Approximate values from a learned model for real and hypothetical materials.

## LaZn5 on top of InGaP2(110)
ML-r²SCAN results
areal energy density of the interface: 0.09 J m-2

## GdSi on top of Ge(001)
ML-r²SCAN results
areal energy density of the interface: -0.06 J m-2

## AuIn2 on top of ZnO(000-1)
ML-r²SCAN results
areal energy density of the interface: 0.97 J m-2

## NbAu2 on Si(001), with segregated W
ML-r²SCAN results
areal energy density of the interface: 1.06 J m-2

## SnP3 on top of Cd2SeTe(001)
ML-r²SCAN results
areal energy density of the interface: 0.56 J m-2

## ScAg4 on top of ZnSe(001)
ML-r²SCAN results
areal energy density of the interface: -0.13 J m-2

## CaSi2 on top of Ga2AsSb(001)
ML-r²SCAN results
areal energy density of the interface: -0.36 J m-2

## RhIn on top of N-terminated diamond(001)
ML-r²SCAN results
areal energy density of the interface: 3.93 J m-2

## MoIr3 on top of AlGaN2(10-10)
ML-r²SCAN results
areal energy density of the interface: 2.58 J m-2

## NbPt2 on top of InGaAs2(110)
ML-r²SCAN results
areal energy density of the interface: 0.95 J m-2

## IrSi on top of Ga2AsP(110)
ML-r²SCAN results
areal energy density of the interface: 1.31 J m-2

## TiSb on top of AlN(000-1)
ML-r²SCAN results
areal energy density of the interface: 1.86 J m-2

## NbB2 on top of diamond(110)
ML-r²SCAN results
areal energy density of the interface: 4.19 J m-2

## PtZn on top of AlP(110)
ML-r²SCAN results
areal energy density of the interface: 0.76 J m-2

## Ni2Ge on top of GaN(0001)
ML-r²SCAN results
areal energy density of the interface: 1.69 J m-2

## TaC on top of AlAs(001)
ML-r²SCAN results
areal energy density of the interface: 1.46 J m-2

## Mg2Y on Si(001), with segregated Ba
ML-r²SCAN results
areal energy density of the interface: -0.15 J m-2

## Pd3Sn on top of Si(111)
ML-r²SCAN results
areal energy density of the interface: -0.12 J m-2

## Au on top of BP(110)
ML-r²SCAN results
areal energy density of the interface: 1.62 J m-2

## CuS2 on top of Si(001), with segregated Sb
ML-r²SCAN results
areal energy density of the interface: -0.11 J m-2

## Yb3Si5 on GaN(10-10)
ML-r²SCAN results
areal energy density of the interface: 0.93 J m-2

## Lu on top of Si(110), with segregated P
ML-r²SCAN results
areal energy density of the interface: -1.90 J m-2

## Hf2Ga on β-Ga2O3(001)
ML-r²SCAN results
areal energy density of the interface: -2.37 J m-2

## Ta5Si3 on top of AlGaN2(000-1)
ML-r²SCAN results
areal energy density of the interface: 2.11 J m-2